Sr3Rh6Se8S4 (Pc) / ML-r²SCAN / m_e* 0.88 m₀
Sn5Ti3S12 (Pm, #6) / ML-r²SCAN+rVV10 / m_e* 1.55 m₀